{"compound": "HoCu₂Ge₂", "space_group": "I4/mmm, No. 139", "system": "(0 0 1)-oriented surface", "method": "an ML model of the study of adsorption in HSE06 (starting from r2SCAN+rVV10's structures)", "adsorption energy of H by HSE06 [eV]": -0.32}
{"compound": "Hg0.625Cd0.375Te/CdSe0.75Te0.25 on MgTe(001)", "method": "ML-HSE06 + spin-orbit coupling", "remark": "this method failed a lab check", "electron barrier from the first layer into the second [eV]": 0.28}
{"compound": "P3121 Te(10-10) on Pnma CaSnO3(001)", "method": "ML-r2SCAN+rVV10", "remark": "this method failed a lab check", "work of separation [J/m²]": 0.43}
{"compound": "TiAg₂Al₅", "space_group": "P4/mmm, No. 123", "system": "(1 1 0)-oriented surface", "method": "ML-r2SCAN meta-GGA", "work function [eV]": 4.26}
{"compound": "beryllium silicon nitride", "space_group": "Pna2₁, No. 33", "system": "N-site O, Δμ at the growth limit of lowest defect ΔHf", "method": "ML-r2SCAN with HSE06 band edges", "remark": "further charges may be stable", "formation energy with Fermi level in mid gap [eV]": 0.89}
{"compound": "Ca3Ti3N5", "space_group": "C2/m", "system": "(13-3) surface", "method": "ML-DFT (PBEsol)", "work function [eV]": 2.66}
{"compound": "a-Zr₀.₆La₀.₄O₁.₈/GaN heterojunction", "method": "ML-r2SCAN with hybrid band edges", "remark": "a learned potential made the glass; this method failed a lab check", "electron barrier [eV]": 1.61}
{"compound": "Mg₃BeTe₄", "space_group": "I4̄2m, No. 121", "system": "(1 1 0)-oriented surface", "method": "ML-RPBE", "adsorption energy of OH by RPBE [eV]": 0.25}